README: all listed values are machine-learned estimates of what the stated method would give and should not be cited as calculations or measurements. Some random noise has been added.

Note that the ML-predicted HSE06 hybrid DFT complex binding energy (neutral defects, positive means attraction) for interstitial Al adjacent to vanadium in an interstitial position in θ-Al2O3 (C2/m) is -0.3 eV.
The ML-predicted HSE06 hybrid DFT value of the binding energy Eb (> 0 is attractive) for neutral pair from neutral constituents for the Li–Sb complex (Li_i–Sb_As) in zinc-blende AlAs is 0.7 eV.
Applied to a Mo–Se defect pair (Mo_i–Se_O) in beta-gallium oxide, ML-predicted HSE06 hybrid DFT gives the binding energy (positive if they attract) (between neutral defects) as about -0.7 eV.
For Au on Mg's site next to interstitial Cr in MgO (Fm-3m), the pairing energy (positive if bound) for neutral pair from neutral constituents expected from ML-predicted HSE06 hybrid DFT is 6.1 eV.
This section concerns a complex of lithium in an interstitial position and a vacant scandium site in C-type scandium oxide, whose binding energy Eb (neutral pair from neutral constituents, positive = bound) in ML-predicted HSE06 hybrid DFT is 6.3 eV.
We report the ML-predicted HSE06 hybrid DFT Eb (positive if bound) for neutral pair from neutral constituents for a complex of Be at the Hf position and the Zn interstitial in zircon-type hafnium orthosilicate as about 8.7 eV.
Here the E_bind for neutral pair from neutral constituents (positive = bound) for ruthenium on the aluminum site paired with antimony on the oxygen site (RuAl–SbO) in corundum (alumina) is given by ML-predicted HSE06 hybrid DFT as about 1.8 eV.
Note on C on As's site next to interstitial Mn in zinc-blende AlAs (F-43m): Eb (neutral pair from neutral constituents, positive means attraction) with ML-predicted HSE06 hybrid DFT is 1.6 eV.
The binding energy (neutral pair from neutral constituents, positive means attraction) obtained with ML-predicted HSE06 hybrid DFT for Ag on Ce's site next to Sb on O's site in fluorite CeO2 is about 4.36 eV.
Estimated binding energy (positive if they attract) (between neutral defects) for Sr on C's site next to interstitial Au in C (Fd-3m) (ML-predicted HSE06 hybrid DFT): 2.4 eV.
Evaluating the complex binding energy for neutral defects (positive = bound) for the Ge–Ba complex (GeSn–BaSn) in α-SnO (P4/nmm) with ML-predicted HSE06 hybrid DFT gives 0.4 eV.
